# Estimates from a network trained on simulations for known or invented materials (not first-principles results)

ML-DFT (r2SCAN) gives Ir2InAs (Pmc21) an unscreened plasma frequency of 3.68 eV.
an ML model of a learned potential gives a-SiO2-Al2O3-SrO-TiO2 (22 mol% Al2O3, 18.3 mol% SrO and 11 mol% TiO2, balance SiO2) a mass density (ρ) of 2.86 g/cm^3.
ML-hybrid DFT (HSE06) predicts that HAlO2 (C2/c) has a predicted band gap E_g of 8.14 eV.
ML-r²SCAN+rVV10 with HSE06 band edges predicts that Pt (001) bonded to BaO-terminated BaTiO3 (001) (cubic perovskite structure) has a Schottky barrier height for electrons of 1.92 eV.
ML-r²SCAN+rVV10 gives Nb(110) on Ta2O5(110) (B-type pentoxide structure) (remark: this method failed a lab check) an ideal work of separation (W_sep) of 1.96 J/m².
ML-r²SCAN+rVV10 predicts that BaPbV2O7 (Pc) has a predicted band gap E_g of 3.28 eV.
ML-r²SCAN+rVV10 with HSE06 band edges gives magnesium replacing copper (Mg_{Cu}) in CuInGeSe4 (I-4) (in the growth environment that most promotes this defect) (remark: further charges may be stable) an E_form (E_F at midgap) of 0.44 eV.
ML-r²SCAN+rVV10 with HSE06 band edges predicts that Fd-3m LaMg2(111) on Pm-3m ScF3(110) (remark: this method failed a lab check) has a Schottky barrier height for electrons of 1.20 eV.
ML-hybrid DFT (HSE06) gives the AgCaCrF6(111) surface (C2/c) (from the bulk band edges) an ionization energy of 7.10 eV.
ML-r²SCAN, quasi-harmonic to first order predicts that CaLaMg9Si12Pt6 (Amm2) has an α_V/3 at 300 K (r2SCAN) of 11.1 ppm/K.
ML-r²SCAN+rVV10 with HSE06 band edges gives a Sb (0001) contact to 1L MoSi2N4 (remark: this method failed a lab check) a Schottky barrier height for electrons of 0.59 eV.
an ML model of a dielectric-dependent hybrid with spin–orbit coupling gives the β-Al1.25In0.5Ga0.25O3–β-Ga1.25Al0.75O3 heterointerface grown on β-Al1.5In0.5O3(001) (remark: this method failed a lab check) a barrier height for electrons going from β-Al1.25In0.5Ga0.25O3 to β-Al0.75Ga1.25O3 of 0.19 eV.
ML-r²SCAN+rVV10 gives bilayer TaFe2Te3 (remark: this method failed a lab check) an interfacial work of separation of 0.340 J/m².
ML-DFT (r2SCAN) gives the AgGaOS(100) surface (P21/c) an ionization energy of 5.72 eV.
ML-r²SCAN with HSE06 band edges gives plutonium replacing aluminum (Pu_{Al}) in Al2SiO5 (P-1) (remark: further charges may be stable) an ε(+/0) − E_v of 2.58 eV.
ML-r²SCAN+U gives Mg5NiPt2O8 (P4/mmm) a bulk modulus B of 176 GPa.
ML-HSE06 with spin–orbit coupling gives the GaP0.0625As0.9375–Al0.3125Ga0.6875As0.375Sb0.625 heterointerface grown on GaP(110) (remark: this method failed a lab check) a barrier height for holes going from GaAs0.9375P0.0625 to Al0.3125Ga0.6875As0.375Sb0.625 of -0.75 eV.
ML-DFT (r2SCAN) predicts that a dilute Sb solute in Sn (I41/amd) has a solution energy E_sol (elemental solute reference) of 0.15 eV.
ML-r²SCAN+rVV10 predicts that amorphous Al49Si28Y23 oxide (remark: a learned potential made the glass) has a mass density (ρ) of 3.44 g/cm^3.
ML-hybrid DFT (HSE06) gives Ga8Sn7OsO28 (P1) an E_form of -1.64 eV/atom.
ML-r²SCAN+rVV10 gives a-Nb2O5-Ga2O3-TiO2 (36.1 mol% TiO2 and 18 mol% Ga2O3, balance Nb2O5) (remark: a learned potential made the glass) a mass density (ρ) of 4.36 g/cm^3.
ML-DFT (r2SCAN) predicts that a stack with a mixed oxide of indium (75%) and dysprosium (25%) between amorphous SiO2 and amorphous HfO2 (remark: a learned potential made the glass; this method failed a lab check; the HfO2 is largely crystalline) has a threshold voltage shift ΔV_th of -0.197 V.
ML-DFT (r2SCAN) gives LaY18Si16Mo (P21) an unscreened plasma frequency of 1.26 eV.
ML-DFT (r2SCAN) predicts that a-Ga2O3-GeO2 (48.5 mol% GeO2, balance Ga2O3) (remark: a learned potential made the glass) has a static dielectric constant ε_0 of 10.2.